{"compound": "AlGaAs2 (110) covered by ZrZn2", "method": "ML-r²SCAN", "specific interface energy γi [J/m²]": 0.4}
{"compound": "Zr3Cu4Si2 on BAs(001)", "method": "ML-r²SCAN", "specific interface energy γi [J/m²]": 0.7}